Neural-network predictions for known or invented materials:

## Hf2ZrC2OF (R3m)
ML-r²SCAN results
shear modulus: 72 GPa

## MnCoSe4 (P21/c)
ML-r²SCAN results
formation energy: -0.45 eV/atom

## Ta3Mn6Fe2Pt11Rh7 (C2/m), neutral vacancy on the Mn sublattice, at the Mn-rich extreme
ML-r²SCAN results
formation energy: 2.24 eV

## Sn(100)/1L GaSe junction
ML-r²SCAN+rVV10 with HSE06 band edges results
remark: this method failed a lab check
electron barrier: 0.86 eV